Surrogate-model predictions

| Crystal | Space group | Case | Functional | Remark | Transition level above valence band (+5/+4) [eV] |
|---|---|---|---|---|---|
| monoclinic HfO2 | P21/c | nickel interstitial beside interstitial nitrogen | estimated HSE06 | shallow levels aren't counted | 0.68 |